Estimates, from a fitted model

Columns: ML-estimated formation enthalpy [eV atom⁻¹]; ML-estimated bulk modulus K [gigapascals]
Pnma Nd0.6Sm0.4CoO2.985 | -2.58 170
P18W11 | -0.45 230
Al5O8 | -3.49 250
Sb0.24Bi3.76Te3 | -0.16 40
La6 O9 S3 Tb2 | -3.67 110
NaZn | -0.01 21
lutetium bromide | -2.12 18
Ag3 S6 Sb11 Sn2 Te14 | -0.19 33
Na1 O2 Zn1 (R-3m, no. 166) | -1.58 80
Cd2 Tl1 V1 | 0.11 69
GaH3 | 0.17 9
Al2 I1 | -0.36 25
F6Te | -2.07 9
Fe6 Ge1 O10 | -1.74 200
Ce3 Ga1 (P63/mmc, no. 194) | -0.39 37
As0.9Ga0.1 | -0.08 40
Br1 Ga1 O1 | -1.71 29
Ag1 Bi1 | 0.03 50
Ag6 As4 O9 (P1, no. 1) | -0.86 43
Ag1 H1 I2 | -0.19 15
Au1 Cl6 H2 Rb1 | -0.87 11
Ca6 Na23 | 0.00 8
Ag3 B9 Fe2 O19 Sr1 | -2.27 130
In24H12 | 0.09 39